Estimates, from a fitted model

# ML-estimated band gap [eV]; ML-estimated elastic modulus [gigapascals]; ML-estimated bulk modulus [GPa]; ML-estimated shear modulus μ [GPa]; ML-estimated melting point [K]
Tl1.62ZnAg0.38SnS4 | 2.0 39.3 29.8 15.2 980
Cs2AgBiBr4.56I1.44 | 2.2 22.3 21.9 8.5 810
Cs2Hg0.7Mg0.3Ge3Se8 (No. 19) | 2.1 25.0 17.9 9.8 850
Al2GeO5 (No. 62) | 7.2 225 154 87 2000
MnGa0.05In1.95PbS5 | 1.5 58 46.2 23.7 1200
BaBiBrO2 | 3.5 49.5 40.0 19.1 1300
Bi0.46Sb1.54Se2.4S0.6 | 1.0 40.1 33.7 16.3 870
KFe(MoO4)2 (No. 13) | 2.1 46.1 32.9 18.2 1200
Ag2As0.06P0.94Se3 (No. 19) | 1.6 30.5 35.9 11.4 810
K5Na2P3Se9 | 2.6 21.5 17.9 8.5 840
GaS3Br2 | 2.6 18.9 12.2 7.4 490
Al0.14Ga0.86PO4 | 7.0 67 40.1 28.5 1200
LiB12 | 1.3 410 185 180 2000
In2Bi3Te7I | 0.63 38.6 30.1 14.9 890
Sm(NaS)3 | 3.2 53 36.8 21.1 1300
CaAl0.64Tb0.36O2 | 4.5 167 117 68 2000
Ca3Sc2Cu2S2O5 | 3.2 125 102 48.9 1900
PtC2(SO)2 | 2.4 19.8 12.8 7.9 570
AgSm(SbO3)2 | 2.6 137 120 54 1400
RbGeAuS3 | 2.5 24.1 17.8 9.4 880
Be3Y2Sb4S16 | 2.0 46.3 32.9 18.4 1100
Sr4MnTaO8 | 1.9 172 125 70 2100
Cs0.8448Rb0.0352Ga0.815Sb0.17Se2 (No. 122) | 2.1 26.3 19.5 10.1 1000
NbAsH4C3 | 2.2 33.9 19.3 13.5 640
ZnGa2PbSe5 | 2.2 52 38.4 19.7 1100
SrTi0.99Y0.01O3 (No. 221) | 3.2 275 171 111 2300
KTa3(SO6)2 | 4.0 94 59 37.4 1300
Cu0.75Ag0.25InTe2 | 0.9 48.4 40.2 18.1 1000
Sr3TbYS6 | 2.8 81 58 32.4 1900
KIn5S8 | 2.2 53 49.1 20.2 1200
MnEu2S6C2Se (P-421m) | 2.4 41.8 37.0 16.2 1100
Li2CuGeO4 | 3.1 115 86 42.8 1400